Machine-learning estimates, not calculations

Compound  Theory  Remark  Work of separation [J/m²]
R-3m Ba2NF(0001) on P42/mnm SnO2(100)  ML-estimated r2SCAN+rVV10  -  1.29
ZrS(001) on a Nb₂B₃(010) substrate  ML-estimated r2SCAN+rVV10  -  2.32
NaHoS₂(101̄4) on a Rb₂Se(110) substrate  ML-estimated r2SCAN+rVV10  -  0.48
I-42d AgGaTe2(101) on Cmce KO(010)  ML-estimated r2SCAN+rVV10  -  0.32
PtSn₂(110) on a ScRh₃(110) substrate  ML-estimated r2SCAN+rVV10  -  3.03
Ta₃B₂(100) on a LaSn₃(110) substrate  ML-estimated r2SCAN+rVV10  -  2.57
Cmcm YGe3(010) on Immm Nb3B4(001)  ML-estimated r2SCAN+rVV10  -  3.78
Mo(100) on an AuZn(100) substrate  ML-estimated r2SCAN+rVV10  -  4.54
NbP(103) on a MgF₂(100) substrate  ML-estimated r2SCAN+rVV10  this method failed a lab check: work of separation  0.3
P63/mcm Sc5Si3(0001) on P-6m2 TaN(11-20)  ML-estimated r2SCAN+rVV10  -  3.15
Al(111)/LiYF₄(112) interface  ML-estimated r2SCAN+rVV10  this method failed a lab check: a work of adhesion's change between two substrates  0.37
Ir₄Si₅(101̄) on an AlSb(110) substrate  ML-estimated r2SCAN+rVV10  this method failed a lab check: work of separation  1.53